Approximate values from a learned model for real and hypothetical materials:

- Mg2LaAl3Sn2O12 (I41/acd): ML-r²SCAN+rVV10 estimated bandgap 4.08 eV
- YMnCa (P4/nmm, #129): ML-r2SCAN estimated bandgap 0.00 eV
- ThCo6As3H2 (Cmcm, #63): ML-r2SCAN estimated bandgap 0.00 eV
- Cs2(NO3)(N3) (P21, #4): ML-r²SCAN+rVV10 estimated bandgap 2.52 eV
- La2Ge2TeS (P4mm, #99): ML-r²SCAN+rVV10 estimated bandgap 0.00 eV
- Y3Co4 (Immm, #71): ML-r2SCAN estimated bandgap 0.00 eV
- Li3ScSnSb3Te7As (R3m, #160): ML-r²SCAN+rVV10 estimated bandgap 0.63 eV
- Zr2GeInSe2 (Immm, #71): ML-r2SCAN estimated bandgap 0.00 eV